ML estimates (not simulated directly)

With ML-DFT (r2SCAN), we obtain for ZrTiSb2Te2As4 (space group P63mc) an interband ε2 (0.75 eV) of 27.4.
With ML-DFT (r2SCAN), we obtain for V3Fe2Si3Ni3Ir (space group F-43m) an interband ε2 (0.75 eV) of 34.5.
With ML-DFT (r2SCAN), we obtain for Ga3Fe3Ru2 (space group P-3m1) an interband ε2 (0.75 eV) of 47.4.
With ML-DFT (r2SCAN), we obtain for Sr4GaTe2O (space group P2/m) an interband ε2 (0.75 eV) of 6.6.
With ML-DFT (r2SCAN), we obtain for Y4Co7Si8Ru2Rh7 (space group P4/mmm) an interband ε2 (0.75 eV) of 36.6.
Calculations on TaPd6Sn (space group P4/mmm) with ML-DFT (r2SCAN) yield an interband ε2 (0.75 eV) of 29.9.
With ML-DFT (r2SCAN), we obtain for Ta6RhAu (space group Pm-3) an interband ε2 (0.75 eV) of 67.
Calculations on EuScGe (space group P2_13) with ML-DFT (r2SCAN) yield an interband ε2 (0.75 eV) of 20.5.
With ML-DFT (r2SCAN), we obtain for Ti2NbAlN (space group P4/mmm) an interband ε2 (0.75 eV) of 35.0.
With ML-DFT (r2SCAN), we obtain for Y2CoTcAgC2 (space group Pm) an interband ε2 (0.75 eV) of 34.6.
Calculations on Cu2FeRhO6 (space group Fm-3m) with ML-r2SCAN+U yield an interband ε2 (0.75 eV) of 10.6.
Calculations on Ba28ZrIn21BPd8 (space group Pmm2) with ML-DFT (r2SCAN) yield an interband ε2 (0.75 eV) of 28.7.
With ML-DFT (r2SCAN), we obtain for BaLaAgIn (space group R3m) an interband ε2 (0.75 eV) of 34.6.
With ML-DFT (r2SCAN), we obtain for ScNb2Co2 (space group P4/mbm) an interband ε2 (0.75 eV) of 49.5.
With ML-DFT (r2SCAN), we obtain for ScZr2Ir4Zn (space group R-3m) an interband ε2 (0.75 eV) of 36.7.
Calculations on Al15Ni3Ag2Au4 (space group Amm2) with ML-DFT (r2SCAN) yield an interband ε2 (0.75 eV) of 39.6.
With ML-DFT (r2SCAN), we obtain for HoNi2B2N (space group I4/mmm) an interband ε2 (0.75 eV) of 17.9.
With ML-DFT (r2SCAN), we obtain for InTi2Co2 (space group Cc) an interband ε2 (0.75 eV) of 33.9.
Calculations on FeIrRh4In2 (space group P4/mmm) with ML-DFT (r2SCAN) yield an interband ε2 (0.75 eV) of 44.5.
Calculations on W5GaAl2 (space group Immm) with ML-DFT (r2SCAN) yield an interband ε2 (0.75 eV) of 34.7.
With ML-DFT (r2SCAN), we obtain for CaPd6Ta4 (space group P-6m2) an interband ε2 (0.75 eV) of 60.
Calculations on Ca4Mg2AsPt8 (space group C2/m) with ML-DFT (r2SCAN) yield an interband ε2 (0.75 eV) of 46.3.
Calculations on BaSrCr3Ni3 (space group I4/mmm) with ML-DFT (r2SCAN) yield an interband ε2 (0.75 eV) of 28.3.
Calculations on InAg3Au2 (space group Cmmm) with ML-DFT (r2SCAN) yield an interband ε2 (0.75 eV) of 39.1.